ScFeAuIn2 (P4/nmm) by ML-DFT-r2SCAN -> R at λ = 450 nm 52.8 %
SrPt4Sb2 (P42/mnm) by ML-DFT-r2SCAN -> resistivity–mean free path product along the best axis 13.0 ×10⁻¹⁶ Ω m²
Cs2UPuO6 (Fm-3m) by ML-r2SCAN shifted to the HSE06 gap -> optical absorption edge at 10 μm⁻¹ (direct transitions only) 3.67 eV
Ba2La(SiO3)3F (P21/m), at 300 K by ML-DFT-r2SCAN -> heat-capacity-weighted anharmonic phonon linewidth as a percentage of frequency 3.03
YTi6Fe6Ge11 (I4/mmm) by ML-DFT-r2SCAN -> solar-weighted absorptance of an optically thick sample 46.5 %
Nb3RhIr2Ca2Sb (Amm2) by ML-DFT-r2SCAN -> estimated band gap with SOC 0.00 eV
CdGa4N4Se (P-31m) by ML-r2SCAN+rVV10 -> elastic stiffness C12 106 GPa
Al0.5625Ga0.4375As0.375P0.625–Ga0.5625In0.4375P heterointerface (substrate: GaAs(001)) by ML-HSE06 + SOC -> estimated band gap Eg of Al0.5625Ga0.4375As0.375P0.625 1.84 eV